amorphous Mg0.6Nb0.4O1.16N0.29/Ge by ML-r²SCAN with hybrid band edges (remark: a learned potential made the glass; this method failed a lab check) → electron barrier 1.60 eV
Ti2C (P42/mnm) by ML-GGA-PBEsol → estimated band gap 0.00 eV
BaZrO3/BaTiO3 interface, pseudomorphic on BaSnO3(001) by an ML model of a dielectric-dependent hybrid with spin–orbit coupling (remark: this method failed a lab check) → hole barrier from the first layer into the second -0.71 eV
Nb2Cs5S4Br9 (Immm, no. 71), Va_S by ML-DD-RSH-CAM (remark: further charges may be stable) → transition level above valence band (0/-1) 2.98 eV